Estimated by a model fitted to DFT

With ML-r2SCAN+rVV10, we obtain for Fm-3m ScS(100) on P-62m TaN(10-11) a work per unit area to separate the interface into two free surfaces of 1.9 J/m^2.